| formula | symmetry | case | method | work function Φ [eV] |
|---|---|---|---|---|
| In1 Pd1 Sc2(114) | P4/mmm, No. 123 | - | ML-r2SCAN | 3.65 |
| Nb3 Ru1(210) | Fm-3m, No. 225 | - | ML-r2SCAN | 3.90 |
| Ge3 Li2 Sm2(131) | Cmcm, No. 63 | - | ML-r2SCAN | 3.63 |
| Bi1 Te2 Zn3(100) | Cmc21, No. 36 | - | ML-r2SCAN+rVV10 | 5.05 |
| Cu2 Ta1(21-31) | P6/mmm, No. 191 | - | ML-r2SCAN | 4.46 |
| Zn8CuRh3 | P4/mmm | (111) surface | ML-r2SCAN | 4.44 |
| In2 Ti4 Zn3(001) | Cmce, No. 64 | - | ML-r2SCAN | 4.15 |
| Co2 Ga2 Ni1(041) | Cmmm, No. 65 | - | ML-r2SCAN | 4.66 |
| ScRh2Y | Cmcm | (110) surface | ML-r2SCAN | 3.26 |
| Ba2 Ir3(101) | Cmce, No. 64 | - | ML-r2SCAN | 2.34 |
| Zr2Pd9Bi | P4/mmm | (210) surface | ML-r2SCAN | 4.41 |
| Ba3HfIr2O9 | P63/mmc | (10-12) surface | ML-r2SCAN | 4.26 |
| Pa1 Rh1 Si5(103) | P4/mmm, No. 123 | - | ML-r2SCAN | 4.23 |
| C1 Te2 Y6(102) | P21/c, No. 14 | - | ML-r2SCAN+rVV10 | 3.13 |
| Dy1 Zn3(131) | Pnma, No. 62 | - | ML-r2SCAN | 3.83 |
| Gd1 Te6 U1(010) | Amm2, No. 38 | - | ML-r2SCAN+rVV10 | 4.91 |